Surrogate-model predictions for possibly hypothetical materials

According to ML-DFT (r2SCAN), the (201) surface of BiSb11 [Cm] has a WF of 4.35 eV. At the ML model of a dielectric-dependent hybrid + SOC level, the Y0.5Bi0.5ScO3–Ba0.5Sr0.5TiO3 heterointerface, pseudomorphic on SrTiO3(001) (remark: this method failed a lab check) shows an Ev(Y0.5Bi0.5ScO3) - Ev(Ba0.5Sr0.5TiO3) of 0.79 eV. According to ML-r2SCAN+rVV10, the Ca_Mg + Mg_Ca antisite pair in cubic Ca7MgS8 [F-43m, #216] (charge: 0) has a swap energy ΔE_swap for two nearby atoms of -0.15 eV. According to ML-DFT (r2SCAN), Hf2Mn2NiS7 [P-3m1] has a bulk modulus B of 70 GPa.